Estimated by a model fitted to DFT

* Fm$\bar{3}$m Cu (111) deposited on P6$_{2}$22 TaGe$_{2}$ (10$\bar{1}$0): estimated r2SCAN+rVV10 interface separation energy 2.74 J/m^2
* Fd$\bar{3}$m MgCu$_{2}$ (110) deposited on P6$_{3}$/m Ti$_{3}$Se$_{4}$ (10$\bar{1}$0): estimated r2SCAN+rVV10 interface separation energy 1.64 J/m^2